A neutral Cr vacancy in Al2RuCr3 [R-3m] was studied in ML-r2SCAN, where its vacancy-induced Δμ_tot equals 2.549 μB.